Estimates for ideal, clean interfaces

Task: estimate the ML-predicted r2SCAN+rVV10 result for a Nb₂C(100) (Pnma)/Ni₃Ge(100) (Pm3̄m) junction.
Answer: work of separation 4.68 J m⁻²

Q: What does ML-predicted r2SCAN+rVV10 give for a TiSb₂(110) (I4/mcm)/Os(101̄0) (P6₃/mmc) junction?
A: The work of separation is 3.82 J m⁻².

Task: estimate the ML-predicted r2SCAN+rVV10 result for F-43m CuI(100) on P4/nmm BaHfN2(001).
Answer: work of separation 1.1 J m⁻²

Task: estimate the ML-predicted r2SCAN+rVV10 result for a Nb₃Si₂(100) (P4/mbm)/TaC(100) (Fm3̄m) junction.
Answer: work of separation 3.02 J m⁻²

Q: What does ML-predicted r2SCAN+rVV10 give for a NbRu(111) (P4/mmm)/BaNb₇O₉(001) (P4/mmm) junction?
A: The work of separation is 2.42 J m⁻².

Task: estimate the ML-predicted r2SCAN+rVV10 result for a NaCl(100) (Fm3̄m)/PrOBr(001) (P4/nmm) junction.
Answer: work of separation 0.35 J m⁻²

Q: What does ML-predicted r2SCAN+rVV10 give for a Hf₅Te₄(100) (I4/m)/CdCN₂(112̄0) (R3̄m) junction (remark: this method failed a lab check: work of separation)?
A: The work of separation is 0.7 J m⁻².

Task: estimate the ML-predicted r2SCAN+rVV10 result for a Sr₂B₂O₅(100) (P2₁/c)/AlP(110) (F4̄3m) junction.
Answer: work of separation 0.83 J m⁻²

Task: estimate the ML-predicted r2SCAN+rVV10 result for an YB₂(112̄0) (P6/mmm)/PrH₂(111) (Fm3̄m) junction.
Answer: work of separation 1.6 J m⁻²

Q: What does ML-predicted r2SCAN+rVV10 give for Im-3m Na(110) on P3121 BaZnO2(01-12) (remark: this method failed a lab check: work of separation)?
A: The work of separation is 0.76 J m⁻².

Q: What does ML-predicted r2SCAN+rVV10 give for a BiOI(001) (P4/nmm)/BaZrN₂(001) (P4/nmm) junction?
A: The work of separation is 0.61 J m⁻².

Task: estimate the ML-predicted r2SCAN+rVV10 result for Ir(001) on Ta2B(101) (CuAl2 structure) (remark: this method has passed no lab check, and failed one on pairs that react).
Answer: work of separation 6.16 J m⁻²

Task: estimate the ML-predicted r2SCAN+rVV10 result for RuAl(110) deposited on trigonal boria-type B₂O₃(011̄1) (remark: this method failed a lab check: a work of adhesion's change between two substrates).
Answer: work of separation 0.61 J m⁻²

Task: estimate the ML-predicted r2SCAN+rVV10 result for R-3m Sb2Te3(0001) on Fm-3m Li2O(111).
Answer: work of separation 0.28 J m⁻²

Q: What does ML-predicted r2SCAN+rVV10 give for a Cu₃NbS₄(110) (P4̄3m)/LaTaO₄(100) (P2₁/c) junction?
A: The work of separation is 0.8 J m⁻².

Q: What does ML-predicted r2SCAN+rVV10 give for a MgAu(100) (Pm3̄m)/CoPt(100) (P4/mmm) junction?
A: The work of separation is 3.62 J m⁻².

Q: What does ML-predicted r2SCAN+rVV10 give for Sc(0001) deposited on δ-MoN-type MoN(101̄1) (remark: this method has passed no lab check, and failed one on pairs that react)?
A: The work of separation is 4.11 J m⁻².

Q: What does ML-predicted r2SCAN+rVV10 give for Immm V3B4(110) on I4/mcm Co2B(101)?
A: The work of separation is 4.3 J m⁻².

Task: estimate the ML-predicted r2SCAN+rVV10 result for a ScB₂(101̄1) (P6/mmm)/MoP(0001) (P6̄m2) junction.
Answer: work of separation 4.36 J m⁻²

Task: estimate the ML-predicted r2SCAN+rVV10 result for CoAl(110) on OsO2(101) (rutile structure) (remark: this method has passed no lab check, and failed one on pairs that react).
Answer: work of separation 2.94 J m⁻²

Task: estimate the ML-predicted r2SCAN+rVV10 result for a NdMg₂(111) (Fd3̄m)/OsP₂(001) (Pnnm) junction (remark: this method failed a lab check: work of separation).
Answer: work of separation 3.41 J m⁻²

Q: What does ML-predicted r2SCAN+rVV10 give for a NbGa₃(001) (I4/mmm)/La₄Ti₃O₁₂(101̄4) (R3̄) junction (remark: this method failed a lab check: work of separation)?
A: The work of separation is 1.24 J m⁻².

Task: estimate the ML-predicted r2SCAN+rVV10 result for C2/m TiO(001) on Pnma SnS(100) (remark: this method failed a lab check: work of separation).
Answer: work of separation 1.32 J m⁻²

Q: What does ML-predicted r2SCAN+rVV10 give for a W₂C(010) (Pbcn)/Pb(100) (Fm3̄m) junction?
A: The work of separation is 2.29 J m⁻².

Q: What does ML-predicted r2SCAN+rVV10 give for a Ge(100) (Fd3̄m)/PtS(112) (P4₂/mmc) junction?
A: The work of separation is 1.83 J m⁻².

Task: estimate the ML-predicted r2SCAN+rVV10 result for a LiPb(101̄1) (R3̄m)/HoMg(100) (Pm3̄m) junction.
Answer: work of separation 1.97 J m⁻²

Q: What does ML-predicted r2SCAN+rVV10 give for Fm-3m TiN(100) on I-42d MgSiAs2(101) (remark: this method failed a lab check: work of separation)?
A: The work of separation is 0.99 J m⁻².

Task: estimate the ML-predicted r2SCAN+rVV10 result for Ga(010) on TaN(10−11) (ε-TaN structure) (remark: this method has passed no lab check, and failed one on pairs that react).
Answer: work of separation 2.19 J m⁻²

Task: estimate the ML-predicted r2SCAN+rVV10 result for a Ge(100) (Fd3̄m)/CaMg₂Sb₂(0001) (P3̄m1) junction.
Answer: work of separation 0.96 J m⁻²

Task: estimate the ML-predicted r2SCAN+rVV10 result for an Os(101̄1) (P6₃/mmc)/NaErS₂(0001) (R3̄m) junction (remark: this method failed a lab check: work of separation).
Answer: work of separation 0.65 J m⁻²

Q: What does ML-predicted r2SCAN+rVV10 give for a TaC(100) (Fm3̄m)/K₂Pt(110) (Fm3̄m) junction (remark: this method failed a lab check: work of separation)?
A: The work of separation is 1.08 J m⁻².

Task: estimate the ML-predicted r2SCAN+rVV10 result for P6422 TaSi2(0001) on I-42d MgGeP2(110) (remark: this method failed a lab check: work of separation).
Answer: work of separation 1.88 J m⁻²